Rough figures, taken from calculations and perturbed at random

| Compound | Symmetry | Case | Theory | Remark | Result |
|---|---|---|---|---|---|
| θ-Al2O3 | - | nearest-neighbor pair of a vacant O site and F at an O site | approximate HSE06 | - | depth of the +3/+1 level below the CBM 3.89 eV |
| wurtzite AlN | - | Ga substituting for Al and a vacancy left by a missing N atom side by side | approximate HSE06 | - | E(0/-1) − E_VBM 4.93 eV |
| monoclinic HfO2 | P21/c | vacancy of Hf next to a vacancy of O | approximate HSE06 | the host may rearrange around v_Hf–v_O(0); the host may rearrange around v_Hf(-2) | binding energy of the pair in charge state 0 2.39 eV |
| silicon | - | +1 state of diffusing Al interstitials | approximate HSE06 | - | energy barrier for diffusion (excluding formation) (at least along [1 0 -1]) 0.8 eV |